InHfSbO6 (P312, #149) | ML-r2SCAN+U and HSE06 | maximum effective transverse piezoelectric coefficient e31,f: 0.171 C/m²